Rough figures, taken from calculations and perturbed at random

1. MgO in Fm-3m, interstitial Br in charge state -1, rock-salt: approximate r2SCAN migration barrier (in all three dimensions) 2.08 eV
2. 4H-SiC, substitutional B on the Si site directly beside Be substituting for Si: approximate HSE06 binding energy for B_Si(-1) + Be_Si(-2) → B_Si–Be_Si(-3) -0.91 eV
3. romarchite (SnO), Ga on Sn's site next to a vacancy of O: approximate HSE06 +1/-1 charge-state transition energy above the VBM 0.47 eV
4. α-quartz SiO2, substitutional B on the Si site paired with Sn occupying one Si site at nearest-neighbour distance: approximate HSE06 transition level above valence band (0/-1) 2.07 eV
5. θ-Al2O3, Ga_Al-N_O pair: approximate HSE06 complex binding energy, Ga_Al(0) + N_O(0) → Ga_Al–N_O(0) 0.29 eV
6. rhombohedral LaAlO3 in R-3c, Mg_Al-Mg_Al pair: approximate HSE06 (remark: the host may rearrange around Mg_Al–Mg_Al(+2); the host may rearrange around Mg_Al–Mg_Al(+1)) transition level below conduction band (+2/+1) 4.7 eV
7. ZrSiO4 in I41/amd, F on O's site next to F on O's site: approximate HSE06 (remark: F_O–F_O(0) has rearranged away from the named sites; the host may rearrange around F_O–F_O(0); the host may rearrange around F_O–F_O(-1)) transition level below conduction band (0/-1) 1.18 eV
8. HfZrO4 in Pc, 1NN complex of W at a site normally held by Hf with Y substituting for Hf, an ordered alloy: approximate HSE06 binding energy for all-neutral constituents 3.26 eV